Learned estimates of DFT results for known or invented materials.

crystal  theory  remark  static relative permittivity
a-La28.3Ti5.8Al4.7O61.2  ML-r2SCAN  a learned potential made the glass  24
amorphous tungsten-tellurium-selenium (47 at.% W, 41 at.% Te and 12 at.% Se)  ML-r2SCAN  a learned potential made the glass  18
amorphous Ta80Y20 oxide  ML-r2SCAN  a learned potential made the glass  19
a-Si25.3Al11.3O55.2N8.2  ML-r2SCAN  a learned potential made the glass  5.5
a-Hf27Al5.6Mg2.5O64.9  ML-r2SCAN  a learned potential made the glass  17
a-Sc25.6Te12O62.4  ML-r2SCAN  a learned potential made the glass  19
a-Ti16.2Zr15.2Nb1.7O66.9  ML-r2SCAN  a learned potential made the glass  27
a-Si38.8Al1.2O21N39  ML-r2SCAN  a learned potential made the glass  7.1
amorphous Hf62Al31Ba7 oxide  ML-r2SCAN  a learned potential made the glass  15
a-Ta16.8Hf10.6Al3.7O68.8  ML-r2SCAN  a learned potential made the glass  17
a-P24.3W2Ge2.3O71.4  ML-r2SCAN  a learned potential made the glass  6.0
a-Nb20.6Hf9.3O70.1  ML-r2SCAN  a learned potential made the glass  21